Machine-learning estimates, not calculations

According to ML-estimated DFT-HSE06, Be on Ga's site next to Mo on Ga's site in beta-Ga2O3 (C2/m) has an association energy for Be_Ga⁻ + Mo_Ga²⁺ -> (Be_Ga-Mo_Ga)⁺ (isolated defects minus complex) of 0.97 eV.